Neural-network predictions for real and hypothetical materials.

At the ML-r²SCAN+U level, CuZnF₄ in Cm, #8 shows a hole mass of 9.8 m_e.
According to ML-DFT (r2SCAN), Ni₂InSeS₂ in Cc, #9 has a hole mass of 1.75 m_e.
According to ML-r²SCAN+rVV10, Rb₈Ba₃UPb₇Se₄S₁₂ in P2/m, #10 has a hole mass of 2.29 m_e.
At the ML-DFT (r2SCAN) level, BeSiAs₂ in Pna2₁, #33 shows a hole mass of 0.39 m_e.
At the ML-r²SCAN+rVV10 level, Er(AsO3)3 in P21/c shows a hole mass of 10.2 m_e.
At the ML-r²SCAN+rVV10 level, RbCuSn2Bi2Te6 in P-1 shows a hole mass of 0.74 m_e.
At the ML-r²SCAN, averaged at 300 K, over all directions level, C₅N₄ in R3c, #161 shows a mean hole mass of 10.7 mₑ.
According to ML-DFT (r2SCAN), Li2TaNbS4 in P-6m2 has a hole mass of 0.62 m_e.